# Values estimated by a neural network for materials that may not exist (not simulated directly)

Task: estimate the ML-DFT-r2SCAN result for a neutral Cu vacancy in CuIrAl2 (space group I4/mmm) (Cu-rich).
Answer: defect formation energy -0.04 eV